ML estimates for materials that may not exist.

Formula & Symmetry & Functional & Reflectivity below the band gap \\
\hline
Zr2Hg2Bi9P3O15 & Pca21 & ML-r2SCAN & 0.18 \\
Sm2MgPdO6 & P21/c & ML-r2SCAN & 0.16 \\
triclinic SrB$_{4}$O$_{6}$F$_{2}$ & P$\bar{1}$ & ML-HSE06 & 0.039 \\
trigonal In$_{2}$BiP$_{2}$H$_{3}$O$_{11}$ & P$\bar{3}$ & ML-HSE06 & 0.08 \\
monoclinic CsAl$_{5}$S$_{8}$ & C2/m & ML-HSE06 & 0.15 \\
SrYCuSe2S & P-1 & ML-r²SCAN and r²SCAN+rVV10 & 0.19 \\
tetragonal Ge$_{4}$SiO$_{4}$TeSe$_{5}$ & P4$_{2}$ & ML-HSE06 & 0.12 \\
orthorhombic MgHfN$_{2}$ & Cmmm & ML-r2SCAN & 0.21 \\
LuP3O9 & No. 9 & ML-HSE06 & 0.046 \\
orthorhombic Ba$_{5}$Nb$_{2}$O$_{10}$ & Cmc2$_{1}$ & ML-HSE06 & 0.10 \\
tetragonal Mg$_{3}$Nb$_{2}$S$_{8}$ & P$\bar{4}$n2 & ML-r2SCAN & 0.17 \\
orthorhombic Ti$_{3}$Cr$_{4}$Bi$_{2}$O$_{15}$ & Immm & ML-r2SCAN & 0.19 \\
cubic Na$_{2}$PtBr$_{6}$ & Fm$\bar{3}$m & ML-HSE06 & 0.11 \\
hexagonal Rb$_{3}$TaH$_{8}$ & P6$_{3}$mc & ML-HSE06 & 0.066 \\
tetragonal Rb$_{6}$Bi$_{4}$I$_{2}$Br$_{2}$O$_{15}$ & I$\bar{4}$ & ML-HSE06 & 0.10 \\
orthorhombic AgAlTe$_{2}$ & Ibam & ML-HSE06 & 0.22 \\
monoclinic CaPb$_{3}$Ti$_{4}$O$_{12}$ & C2 & ML-r2SCAN & 0.18 \\
orthorhombic Th(PO$_{4}$)Cl & Cmcm & ML-r²SCAN+U and HSE06 & 0.08 \\
triclinic Zr$_{2}$SbAsH$_{2}$ & P1 & ML-r2SCAN & 0.40 \\
tetragonal NH$_{4}$AgMoO$_{4}$ & I$\bar{4}$ & ML-HSE06 & 0.08 \\
monoclinic YWN$_{3}$ & C2/c & ML-HSE06 & 0.18 \\
orthorhombic PtNi(CN)$_{4}$ & Cmce & ML-HSE06 & 0.07 \\
Cu3LiF7 & Cm & ML-r2SCAN & 0.056 \\
orthorhombic Al$_{4}$GeO$_{7}$ & Cmcm & ML-r²SCAN+U and HSE06 & 0.065 \\
Sr3ZrV2O9 & C2 & ML-HSE06 & 0.14 \\
triclinic Be$_{4}$Te$_{3}$S & P$\bar{1}$ & ML-r2SCAN & 0.19 \\
orthorhombic LiTb$_{3}$Tl$_{2}$Te$_{6}$ & Pbam & ML-HSE06 & 0.24 \\
hexagonal MnPt$_{3}$O$_{8}$ & P6$_{3}$mc & ML-HSE06 & 0.22 \\
Tl3BSe3 & Immm & ML-HSE06 & 0.24 \\
monoclinic GdB$_{5}$O$_{8}$(OH)$_{2}$ & C2 & ML-HSE06 & 0.07 \\
trigonal Rb$_{3}$ErV$_{2}$O$_{8}$ & P$\bar{3}$m1 & ML-HSE06 & 0.07 \\
rhombohedral Y$_{3}$O$_{3}$(OH)Se & R$\bar{3}$m & ML-r2SCAN & 0.13 \\